Estimated by a model fitted to DFT

crystal	space group	system	theory	remark	result
β-Si3N4	-	substitutional arsenic on the silicon sublattice next to a S_N substitution	estimated HSE06	-	pair binding energy for a Fermi level at the conduction band's bottom 0.75 eV
wurtzite BeO	-	nearest-neighbor pair of a Cr interstitial and a vacant O site	surrogate HSE06	shallow levels aren't counted	ε(+3/+2) − E_V 2.21 eV
fluorite CaF2	-	As_Ca-O_F pair	ML-HSE06	-	defect-pair binding energy for As_Ca(+1) + O_F(-1) → As_Ca–O_F(0) 2.06 eV
InGaZnO4	P2/m	Lu_In-Mg_Zn complex, an ordered alloy	surrogate HSE06	shallow levels aren't counted	ε(+1/0) referenced to the valence band edge 0.04 eV
hafnon, HfSiO4	-	Ag on the Si site next to Nb in place of one Hf atom	estimated HSE06	-	complex binding energy for total charge -1 1.25 eV
ZrSiO4	I41/amd	Cl_O bound to a nearest-neighbour O vacancy [+3], zircon-type	ML-estimated HSE06	-	migration enthalpy 2.77 eV
α-quartz SiO2	P3221	Fe on the Si site next to interstitial Li	ML-estimated HSE06	-	binding energy of the pair in charge state +1 0.15 eV
AlAs	-	Ga interstitial, q = +1, zinc-blende	ML-estimated r2SCAN	-	migration enthalpy 1.2 eV
hexagonal La2O3	-	B on La's site next to Mo on La's site	estimated HSE06	shallow levels aren't counted	energy of the +3/+2 transition below the conduction band bottom 2.94 eV
Hf0.5Zr0.5O2 in hafnia's polar orthorhombic form, with Hf and Zr in alternate (001) planes	-	extra Li atom between lattice sites next to a single Si atom replacing Hf	surrogate HSE06	shallow levels aren't counted	+1/-1 ionization level above the VBM 4.77 eV
theta-Al2O3	-	Cd on Al's site next to interstitial F	surrogate HSE06	shallow levels aren't counted	ε(-1/-2) − E_V 2.14 eV
germanium	-	interstitial H next to one K atom in an interstitial position	estimated HSE06	-	charge-neutral pair binding energy 1.34 eV